Compound  Theory  Remark  Result
GaAsSb (Sb content 56.25%)/InAsP (P content 18.75%) interface (substrate: InP(001))  ML-HSE06 with spin–orbit coupling  this method failed a lab check  conduction-band edge of InAs0.8125P0.1875 above that of GaAs0.4375Sb0.5625 -0.57 eV
GeSn (Sn content 6.25%)/Si0.5625Ge0.34375Sn0.09375 interface (substrate: Si0.5Ge0.5(001))  ML-HSE06 with spin–orbit coupling  this method failed a lab check  conduction-band edge of Si0.5625Ge0.34375Sn0.09375 above that of Ge0.9375Sn0.0625 -0.20 eV
GaAsP (P content 6.25%)/In0.0625Al0.375Ga0.5625As0.1875P0.8125 interface (substrate: GaAs(001))  ML-HSE06 with spin–orbit coupling  this method failed a lab check  conduction-band edge of In0.0625Al0.375Ga0.5625As0.1875P0.8125 above that of GaAs0.9375P0.0625 0.03 eV
Zn0.375Cd0.625S0.25Se0.75/AlAsSb (Sb content 25%) interface (substrate: GaAs(001))  ML-HSE06 with spin–orbit coupling  this method failed a lab check  conduction-band edge of AlAs0.75Sb0.25 above that of Zn0.375Cd0.625S0.25Se0.75 0.63 eV
Al0.5Ga0.5P/Al0.8125Ga0.1875As0.125P0.875 on GaAs(001)  ML-HSE06 with spin–orbit coupling  this method failed a lab check  conduction-band edge of Al0.8125Ga0.1875As0.125P0.875 above that of Al0.5Ga0.5P -0.09 eV
Si/Si0.15625Ge0.84375 on Ge(001)  ML-HSE06 with spin–orbit coupling  this method failed a lab check  conduction-band edge of Si0.15625Ge0.84375 above that of Si 0.78 eV
In0.3125Al0.3125Ga0.375As0.25P0.75/ZnS0.1875Se0.8125 on Si(110)  ML-HSE06 with spin–orbit coupling  this method failed a lab check  conduction-band edge of ZnS0.1875Se0.8125 above that of In0.3125Al0.3125Ga0.375As0.25P0.75 0.08 eV
InGaP (In content 18.75%)/GaAsP (P content 62.5%) interface (substrate: GaAs(001))  ML-HSE06 with spin–orbit coupling  this method failed a lab check  conduction-band edge of GaAs0.375P0.625 above that of In0.1875Ga0.8125P 0.02 eV
In0.8125Ga0.1875As0.875P0.125/SiGe (Ge content 96.875%) interface (substrate: Al0.125Ga0.875P(001))  ML-HSE06 with spin–orbit coupling  this method failed a lab check  conduction-band edge of Si0.03125Ge0.96875 above that of In0.8125Ga0.1875As0.875P0.125 0.46 eV
Hg0.25Zn0.75Se/Hg0.0625Cd0.9375Se on InAs(001)  ML-HSE06 with spin–orbit coupling  this method failed a lab check  conduction-band edge of Hg0.0625Cd0.9375Se above that of Hg0.25Zn0.75Se -0.11 eV
ZnSSe (Se content 68.75%)/AlAsSb (Sb content 75%) interface (substrate: Zn0.4375Mg0.5625Se(001))  ML-HSE06 with spin–orbit coupling  this method failed a lab check  conduction-band edge of AlAs0.25Sb0.75 above that of ZnS0.3125Se0.6875 0.27 eV
InGaP (In content 93.75%)/In0.3125Al0.25Ga0.4375P interface (substrate: GaAs(110))  ML-HSE06 with spin–orbit coupling  this method failed a lab check  conduction-band edge of In0.3125Al0.25Ga0.4375P above that of In0.9375Ga0.0625P 0.39 eV
GaAs/Al0.5625Ga0.4375As0.4375Sb0.5625 interface (substrate: GaAs(001))  ML-HSE06 with spin–orbit coupling  this method failed a lab check  conduction-band edge of Al0.5625Ga0.4375As0.4375Sb0.5625 above that of GaAs 0.20 eV
InGaP (In content 43.75%)/Al0.875Ga0.125P0.6875Sb0.3125 interface (substrate: GaAs(110))  ML-HSE06 with spin–orbit coupling  this method failed a lab check  conduction-band edge of Al0.875Ga0.125P0.6875Sb0.3125 above that of In0.4375Ga0.5625P -0.19 eV
Al0.375Ga0.625As0.875P0.125/GaAsP (P content 87.5%) interface (substrate: In0.048Ga0.952As(110))  ML-HSE06 with spin–orbit coupling  this method failed a lab check  conduction-band edge of GaAs0.125P0.875 above that of Al0.375Ga0.625As0.875P0.125 -0.20 eV
InAlN (In content 6.25%)/InAlN (In content 18.75%) interface (substrate: ZnO(10−10))  ML-HSE06 with spin–orbit coupling  this method failed a lab check  conduction-band edge of In0.1875Al0.8125N above that of In0.0625Al0.9375N -0.55 eV